{"compound": "monoclinic RbCaScBr6", "space_group": "Cm", "method": "ML-r2SCAN+rVV10", "effective mass of electrons [m0]": 11}
{"compound": "PbHf0.75Sn0.25O3/Sr0.5Ca0.5HfO3 (substrate: NdScO3(001))", "method": "an ML model of a dielectric-dependent hybrid with spin–orbit coupling", "remark": "this method failed a lab check", "VBO (first layer relative to the second layer) [eV]": 1.1}
{"compound": "(110) tetragonal Rb5Fe3O6 surface", "space_group": "I-42d", "system": "from the bulk band edges", "method": "ML-r2SCAN+U", "ionization potential [eV]": 2.5}
{"compound": "1L-PdSe2/1T-TaS2", "method": "ML-r2SCAN+rVV10", "rigid work of separation [J m⁻²]": 0.3}